ML estimates for real and hypothetical materials (not simulated directly)

When 49.6In₂O₃-20.8ZnO-10.4Ga₂O₃-19.2WO₃ glass (mol%) is calculated with ML-r2SCAN meta-GGA (remark: a learned potential made the glass), the static dielectric constant is 16.2.

When Ca₂Y₂O₇ (C2/m) is calculated with ML-r²SCAN+U, the formation energy is -3.00 eV per atom.

We ran ML-r2SCAN meta-GGA on a RuZn₃/InAlAs₂ (001) Schottky junction and found that its interface energy is 0.84 J/m².

When Cd₂Ge₂AsP₃ (C2) (temperature: 300) is calculated with ML-r²SCAN+rVV10, the mean lattice thermal conductivity with one isotope of each element at 300 K by the Boltzmann equation in r2SCAN is 10.9 W/(m K).

When a Hf₂Au/6H-SiC (0001) Schottky junction is calculated with ML-r²SCAN with HSE06 band edges (remark: this method failed a lab check), the electron barrier is 0.95 eV.

When PtSe₂ monolayer on a PtTe electrode is calculated with ML-r²SCAN+rVV10, the unrelaxed work of separation is 0.35 J/m².

When LiIn₅Se₈ (F4̄3m) is calculated with ML-r2SCAN meta-GGA (remark: without LO-TO splitting), the highest zone-center phonon frequency is 290 cm⁻¹.

When a dilute S dopant in gold (Fm3̄m) is calculated with ML-r2SCAN meta-GGA, the heat of solution from its element is 1.44 eV.

We ran ML-r2SCAN meta-GGA on La2Nb4Tl3Pd4Au18 (P4/mmm) and found that its predicted band gap is 0.00 eV.

We ran ML-r²SCAN+rVV10 on Hf₀.₇₂Na₀.₁₅B₀.₀₈Al₀.₀₅O₀.₆₈₄N₀.₆₈₄ glass (remark: a learned potential made the glass) and found that its Young's modulus is 135 GPa.

We ran ML-r2SCAN meta-GGA on AgBa2GaS4 (I-4) and found that its electronic permittivity by r2SCAN is 5.49.

When CaEu₂(BO₃)₂ (C2/m) is calculated with ML-HSE06 hybrid DFT, the predicted band gap is 2.02 eV.